{"formula": "orthorhombic Ca-Ni-Pt compound Ca2Ni15Pt3", "sg": "Amm2, no. 38", "xc": "ML-DFT-r2SCAN", "shear modulus [GPa]": 74}
{"formula": "Ca2Cd2As2Se", "sg": "R-3m", "xc": "ML-r2SCAN+rVV10", "shear modulus [GPa]": 35.1}
{"formula": "rhombohedral Ta-In compound Ta4In", "sg": "R-3m, no. 166", "xc": "ML-DFT-r2SCAN", "shear modulus [GPa]": 56}
{"formula": "monoclinic Sc-Hf-Pt-Mg compound ScHfPt4Mg2", "sg": "C2/m, no. 12", "xc": "ML-DFT-r2SCAN", "shear modulus [GPa]": 51}